Values estimated by a neural network for known or invented materials:

We ran ML-r2SCAN+rVV10 on the (100) surface of SrNi2In2 (I4/mmm) and found that its WF is 3.69 eV.
We ran ML-r²SCAN on the (110) surface of Y3Fe2Si3 (Cmcm) and found that its WF is 2.89 eV.
We ran ML-rev-vdW-DF2 on the (001) surface of Ta2Te3 (C2/m) and found that its WF is 4.85 eV.
We ran ML-r²SCAN on the (11-20) surface of Na7CN2 (R-3m) and found that its WF is 2.67 eV.
We ran ML-r²SCAN on the (211) surface of Li2Cu6Al (P42/mnm) and found that its WF is 3.96 eV.
We ran ML-GGA-PBEsol on the (1 0 1) surface plane of monoclinic La3 Sb2 Se3 Sr1 Te2 (P2<sub>1</sub>, monoclinic) and found that its WF is 4.02 eV.
When the (1 0 2) surface plane of tetragonal In5 Pd1 Rh4 (P4/mmm, tetragonal) is calculated with ML-r²SCAN, the WF is 4.58 eV.
When the (0 0 1) surface plane of tetragonal Ba1 Hf2 N3 O1 Sc1 (P4/nmm, tetragonal) is calculated with ML-GGA-PBEsol, the WF is 2.52 eV.